Neural-network predictions for known or invented materials:

Q: What does ML-r²SCAN give for Pt in Au at 650 K?
A: The ΔG_seg at grain boundaries is -0.06 eV.

Task: estimate the ML-r²SCAN result for the (110) face of cubic Cu4RbSb12 (Im-3).
Answer: surface energy 0.39 J/m2